These notes report only estimates from a machine-learned model of what the named methods would give, not calculations or measurements. Some random noise has been added.

The surrogate r2SCAN value of the work of separation (relaxed separated slabs minus the joined interface, per unit area, with the impurity on its preferred side) for Al(001) on rutile-type TiO2(110) with 1 ML of O trapped beneath the film (remark: not checked against measurements) is 2.6 J/m2.
Evaluating the interstitial binding energy (relative to the existing neutral cluster and a distant neutral interstitial, positive if bound) for the defect in Si made by adding a single Na interstitial to a single Ge2V defect with surrogate HSE06 gives 2.25 eV.
The surrogate HSE06 value of the pair stabilization energy (energy saved by combining two neutral defects into a neutral complex) for an adsorbed S atom adjacent to the Co adatom in monolayer WS2 is 2.64 eV.
Estimated interfacial work of separation for an overlayer of Ir(111) on B-ended VB2(0001) (aluminium diboride structure) with an amount of F equivalent to 1/4 ML at the buried interface (remark: not checked against measurements) (surrogate r2SCAN): 1.0 J/m².
With surrogate r2SCAN, the dopant segregation energy for interstitial Pt at the Si(001) face beneath a layer of NbNi3 (remark: an idealized interface) is -1.8 eV.
The defect binding energy (pair and separate parts all uncharged, positive means bound) for interstitial Mo next to N at an interstitial site in wurtzite BeO, according to surrogate HSE06, is 6.2 eV.
For the first-neighbour pair formed by one Co atom in an interstitial position and one Ca atom in place of a host Ge atom in SiGe, ordered as zinc blende (the real alloy is random) (remark: all defects neutral), we find the surrogate HSE06 defect-pair binding energy to be 2.3 eV.
For a system consisting of an interface between amorphous La0.8Si0.2O1.6 and Si(001) containing the B-on-Si substitution (remark: an idealized interface; a learned potential made the glass), the surrogate r2SCAN interface segregation energy (lowest-energy interface site minus semiconductor bulk site) is -0.6 eV.
Result for a layer of Hf(0001) on a substrate of LiCl(001) (rock salt structure) with 4.7e14 atoms/cm² of N sandwiched between them (remark: this method failed a lab check: a work of adhesion's change between two substrates), surrogate r2SCAN+rVV10 level, separation energy per unit area (after relaxation, impurity kept on the side that minimizes the energy): 0.7 J/m².
Applied to Au(001) on C-ended tungsten carbide-type WC(0001) with S at 5.7 atoms per nm² where the two meet (remark: this method has passed no lab check, and failed one on pairs that react), surrogate r2SCAN+rVV10 gives the work of adhesion (energy per area to part the interface into relaxed surfaces, leaving the impurity where the energy is lower) as 0.71 J/m2.
The surrogate r2SCAN value of the bulk-to-interface transfer energy (dopant energy at the best interface site minus that in the semiconductor) for N at a site normally held by Ge at the interface of amorphous Zr0.8Sc0.2O1.9 on Ge(001) (remark: an idealized interface; a learned potential made the glass) is -0.96 eV.
In the case of the La vacancy in LaAlO3 (R-3c) after capturing S at an interstitial site, the pair stabilization energy (energy saved by combining two neutral defects into a neutral complex) from surrogate HSE06 is 4.52 eV.
Checked the surrogate HSE06 complex binding energy (sum of the two neutral formation energies minus that of the neutral pair) for InP with the Li_i defect sitting right next to one C atom in place of a host In atom and got 0.8 eV.
Question: For a defect pair in Al2O3 (R-3c) with one As atom in place of a host O atom next to a single Ti interstitial, what is the neutral-pair binding energy in surrogate HSE06? Answer: about 5.70 eV.
According to surrogate HSE06, the binding energy (drop in energy from two distant neutral defects to one neutral pair) for a pair of adjacent defects in zircon, ZrSiO4 comprising the Pd_Zr substitutional defect and a single Mn atom replacing Si equals 1.8 eV.
This section concerns W(110)/LaAlO3(10-14) (rhombohedral perovskite structure) with C at a coverage of 1/4 ML between film and substrate (remark: not checked against measurements), whose work of separation after relaxation in surrogate r2SCAN is about 1.59 J/m2.
We consider the first-neighbour pair formed by Se on the S sublattice and H substituting for S in monolayer WS2, for which the surrogate HSE06 pair binding energy (neutral charge states, negative if unbound) is about 0.6 eV.
For the interface segregation energy of a single W interstitial at the interface of Si(110) with an overlayer of Au (remark: an idealized interface), surrogate r2SCAN yields about -1.42 eV.
